Neural-network predictions for possibly hypothetical materials (not calculations)

HfMg<sub>8</sub>Pd<sub>15</sub> (#180) / ML-r2SCAN / bulk elastic modulus: 126 GPa